Task: estimate the ML-HSE06 + SOC result for GaAs/InAs₁₋ₓPₓ (x = 0.5), coherently strained to (110)-oriented GaP (remark: this method failed a lab check).
Answer: valence-band offset (GaAs minus InAs₀.₅P₀.₅) -0.13 eV

Task: estimate the ML-HSE06 + SOC result for GaAs/InₓAl₁₋ₓAs (x = 0.1875), coherently strained to (001)-oriented GaSb (remark: this method failed a lab check).
Answer: valence-band offset (GaAs minus In₀.₁₈₇₅Al₀.₈₁₂₅As) 0.49 eV

Q: What does ML-HSE06 + SOC give for Al₀.₆₈₇₅Ga₀.₃₁₂₅As₀.₃₇₅Sb₀.₆₂₅/InₓAl₁₋ₓAs (x = 0.875), coherently strained to (001)-oriented GaP₀.₃₇₅Sb₀.₆₂₅ (remark: this method failed a lab check)?
A: The valence-band offset (Al₀.₆₈₇₅Ga₀.₃₁₂₅As₀.₃₇₅Sb₀.₆₂₅ minus In₀.₈₇₅Al₀.₁₂₅As) is 0.23 eV.

Task: estimate the ML-HSE06 + SOC result for AlₓGa₁₋ₓAs (x = 0.875)/Si, coherently strained to (001)-oriented GaAs (remark: this method failed a lab check).
Answer: valence-band offset (Al₀.₈₇₅Ga₀.₁₂₅As minus Si) -0.38 eV